Predictions of a model fitted to DFT for real and hypothetical materials:

| Crystal | Space group | Theory | Remark | Result |
|---|---|---|---|---|
| ZnTa2O6 | Pmn21 | ML-r²SCANh | without LO-TO splitting | highest zone-center phonon frequency 942 cm-1 |
| Si1−xGex (x = 0.28125)–Si1−xGex (x = 0.5) heterointerface grown on Si0.625Ge0.375(110) | - | ML-HSE06 with spin–orbit coupling | this method failed a lab check | hole barrier from the first layer into the second -0.2 eV |